Estimated by a model fitted to DFT

- MgAu(110)/La2Hf2O7(110) junction: ML-estimated r2SCAN+rVV10 (remark: this method failed a lab check: work of separation) separation work 0.87 J/m²
- Cs(110)/AgAlSe2(101) junction: ML-estimated r2SCAN+rVV10 (remark: this method failed a lab check: work of separation) separation work 0.87 J/m²
- Pb(001) bonded to rock salt-type TiC(110): ML-estimated r2SCAN+rVV10 (remark: this method has passed no lab check, and failed one on pairs that react) ideal work of separation (W_sep) 1.91 J/m²
- I4/mmm HfH2(101) on P63/m Nb3S4(11-20): ML-estimated r2SCAN+rVV10 separation work 1.39 J/m²
- P63/mmc Tc(0001) on P42/mnm SnO2(110): ML-estimated r2SCAN+rVV10 (remark: this method failed a lab check: work of separation) separation work 2.07 J/m²
- Sr2Ru3O10(10-1)/cubic ZnS(110) junction: ML-estimated r2SCAN+rVV10 (remark: this method failed a lab check: work of separation) separation work 0.77 J/m²
- V(110) bonded to CuAl2-type Ni2B(112): ML-estimated r2SCAN+rVV10 (remark: this method has passed no lab check, and failed one on pairs that react) ideal work of separation (W_sep) 5.41 J/m²
- Hf(0001) on N-ended Ta2N(−12−11) (ε-Fe2N structure): ML-estimated r2SCAN+rVV10 (remark: this method has passed no lab check, and failed one on pairs that react) ideal work of separation (W_sep) 4.89 J/m²